Learned estimates of DFT results for known or invented materials (not first-principles results)

orthorhombic BaNb₂O₄ [Pbcm]; ML-DFT (r2SCAN); static permittivity 13.3
monolayer ZrS3 on Td-WTe2; ML-r2SCAN+rVV10 with HSE06 band edges (remark: this method failed a lab check); electron barrier 0.20 eV
amorphous Si-Al-O-N (cation ratio Si:Al = 58:42, N/(N+O) = 0.19); an ML model of a learned potential; density 2.63 g/cm³
Li3Ta4O12 [P1], interstitial H; an ML model of the study of a defect (r2SCAN, against HSE06's band edges) (remark: further charges may be stable); defect's formation energy in mid-gap, under the growth that favours it -0.31 eV